Surrogate-model predictions

| crystal | method | remark | work of separation [J m-2] |
|---|---|---|---|
| Ni3Se2(10-11) on a GeS(100) substrate | ML-estimated r²SCAN+rVV10 | this method failed a lab check: work of separation | 0.5 |
| InNbO4(010) on a ScAlO3(100) substrate | ML-estimated r²SCAN+rVV10 | - | 1.45 |
| rhombohedral MoS2(0001) on a ThOS(001) substrate | ML-estimated r²SCAN+rVV10 | - | 0.32 |
| cubic SrZrO3(110) on a Ge(100) substrate | ML-estimated r²SCAN+rVV10 | - | 1.13 |
| interface between Bi(0001) and WO2(100) (tugarinovite type) | ML-estimated r²SCAN+rVV10 | this method has passed no lab check, and failed one on pairs that react | 0.67 |
| AlInP2(001) [zincblende (100)] on a ZnSb(100) substrate | ML-estimated r²SCAN+rVV10 | - | 1.07 |
| BeTe(110) on a CaP(10-10) substrate | ML-estimated r²SCAN+rVV10 | - | 0.9 |
| Fm-3m CaF2(111) on Pmc21 ScAlN2(010) [wurtzite (10-10)] | ML-estimated r²SCAN+rVV10 | - | 1.11 |
| TiGe2(010) on a K3Sb(0001) substrate | ML-estimated r²SCAN+rVV10 | this method failed a lab check: work of separation | 0.56 |
| Ti(0001) on a Rh2P(110) substrate | ML-estimated r²SCAN+rVV10 | - | 4.71 |
| LiZnP(110) on a PbS(100) substrate | ML-estimated r²SCAN+rVV10 | - | 0.49 |
| Pmc21 AlGaN2(010) [wurtzite (10-10)] on R-3m KPrS2(0001) | ML-estimated r²SCAN+rVV10 | - | 0.42 |